Estimates for ideal, clean interfaces

crystal	functional	remark	ideal work of separation [J/m^2]
Ti3Al (10-10) on a PtCoO2 (01-12) substrate	estimated r2SCAN+rVV10	-	4.2
ZrPtGe (100) on a TaON (111) substrate	estimated r2SCAN+rVV10	this method failed a lab check: work of separation	2.86
FePd (101) on a V3B2 (100) substrate	estimated r2SCAN+rVV10	-	4.37
Ce(111) on C(110) (diamond structure)	estimated r2SCAN+rVV10	this method failed its lab check	4.46
Im-3m Ta(100) on P6/mmm AlB2(10-12)	estimated r2SCAN+rVV10	-	4.26
I4/mcm CuAl2(101) on Cmcm InI(010)	estimated r2SCAN+rVV10	this method failed a lab check: work of separation	0.65
Co2Al9 (001) on an Ir3Ge7 (100) substrate	estimated r2SCAN+rVV10	-	2.7
P63/mmc AuSn(0001) on Pm-3m NbRh3(100)	estimated r2SCAN+rVV10	-	3.43
PtCoO2 (0001) on a ZrS2 (0001) substrate	estimated r2SCAN+rVV10	this method failed a lab check: work of separation	2.54
Cu3NbSe4 (110) on a cubic PbTiO3 (110) substrate	estimated r2SCAN+rVV10	-	0.87
Hf (0001) on an InAs (110) substrate	estimated r2SCAN+rVV10	this method failed a lab check: work of separation	2.31
TaB (010) on a TaP (101) substrate	estimated r2SCAN+rVV10	-	4.54
P43212 Cu2S(102) on R-3m RbHoO2(10-14)	estimated r2SCAN+rVV10	-	0.77
HfB12 (100) on a Ni2Si (100) substrate	estimated r2SCAN+rVV10	-	4.23
tetragonal GeO2 (100) on a Nd2O3 (01-11) substrate	estimated r2SCAN+rVV10	-	1.5
NaInSe2 (10-11) on a TeO2 (100) substrate	estimated r2SCAN+rVV10	-	0.63
R-3 MgTiO3(01-12) on I4/mmm RbAgO(110)	estimated r2SCAN+rVV10	-	0.62
SrNb4O6 (001) on an Ag2O (100) substrate	estimated r2SCAN+rVV10	this method failed a lab check: work of separation	2.05
As2Te3 (001) on a Ca3BN3 (110) substrate	estimated r2SCAN+rVV10	-	0.68
Co2Si (100) on a NdCd (110) substrate	estimated r2SCAN+rVV10	-	3.67
NdTe (100) on a ScSb (100) substrate	estimated r2SCAN+rVV10	-	0.84
NiAl (110) on an As2Te3 (001) substrate	estimated r2SCAN+rVV10	this method failed a lab check: work of separation	1.29
tetragonal MoO2 (101) on a ZrIr3 (110) substrate	estimated r2SCAN+rVV10	-	3.18
Fm-3m Tl2PtCl6(100) on P43212 ZnP2(001)	estimated r2SCAN+rVV10	-	0.42
WSi2 (101) on a Ba2ZnN2 (101) substrate	estimated r2SCAN+rVV10	this method failed a lab check: work of separation	0.82
Pd7Se2 (001) on a TaS2 (0001) substrate	estimated r2SCAN+rVV10	-	1.28
Nb2C (100) on a GdVO4 (110) substrate	estimated r2SCAN+rVV10	this method failed a lab check: work of separation	2.15
Ge (100) on a Bi2TeO5 (100) substrate	estimated r2SCAN+rVV10	-	0.8
Er (0001) on a Sr2Si (100) substrate	estimated r2SCAN+rVV10	this method failed a lab check: work of separation	1.26
Re (10-11) on a WTe2 (001) substrate	estimated r2SCAN+rVV10	-	1.5
Ti3O (0001) on a Cs2P3 (111) substrate	estimated r2SCAN+rVV10	this method failed a lab check: work of separation	1.76
Cd (0001) on a NiSb (10-11) substrate	estimated r2SCAN+rVV10	-	1.66